Crystal	Space group	System	Functional	Remark	Result
Li2ZnBr4	Pnma	-	ML-HSE06	-	predicted E_g 5.19 eV
Co2TiSc	Amm2	-	ML-r2SCAN	-	formation enthalpy -0.21 eV atom⁻¹
La4MgNi	F-43m	-	ML-HSE06	-	predicted E_g 0.00 eV
Zn4Cu9Ca	I4/mcm	-	ML-r2SCAN	-	room-temperature resistivity 10.0 μΩ·cm
Ga2NiZr6	P-62m	-	ML-r2SCAN	without LO-TO splitting	highest phonon wavenumber at q = 0 (without LO–TO splitting) 219 cm⁻¹
Cd3MgSe4	I-42m	Cd self-interstitial (Cd_i), at the defect's most favorable μ limit	ML-r2SCAN with HSE06 band edges	further charges may be stable	formation energy (E_F = E_g/2) 0.75 eV
amorphous Ge19Si14Te55Se12 (at.%)	-	-	ML-r2SCAN+D3	a learned potential made the glass	formation energy -0.01 eV atom⁻¹
Sr2GaRuO6	C2/m	(001) surface	ML-r2SCAN	-	VBM depth below vacuum 4.44 eV